* Ca3SiO4Cl2 (#2): ML-r²SCAN high-frequency dielectric constant 2.93
* HgPd3S4 (#139): ML-r²SCAN E_f -0.34 eV per atom
* YRh(BO3)2 (P2/c), (10-1) surface: ML-r²SCAN ionisation energy 5.54 eV
* ZnRuN2 (#122): ML-r²SCAN average linear thermal expansion coefficient at room temperature 4.2 ppm/K
* amorphous Mo-Al-W (25 at.% Al and 15 at.% W, balance Mo): ML-r²SCAN (remark: a learned potential made the glass) density (d) 9.66 g cm⁻³
* Y2MoO6 (#142), (102) face: ML-r²SCAN surface energy σ 0.81 J/m^2
* 1L ZrS2 contacted by Mg(0001): ML-r²SCAN+rVV10 W_ad (unrelaxed) 1.10 J/m^2
* Na(110)/Ti-terminated 312 MAX-type Ti3AlC2(0001) stack: ML-r²SCAN+rVV10 (remark: this method failed a lab check) work of separation W_sep 1.39 J/m^2
* La3HfPd12 (P4/mmm): ML-r²SCAN predicted energy gap 0.00 eV
* Zr7IrTe2 (#10): ML-r²SCAN compression modulus 109 GPa
* SrMgTiO(BO3)2 (#9): ML-HSE predicted energy gap 4.53 eV
* amorphous Si31.1Ca10.9O27.8N30.2: ML-r²SCAN with HSE06's shift (remark: a learned potential made the glass; this method failed a lab check) predicted Tauc bandgap E_g 5.05 eV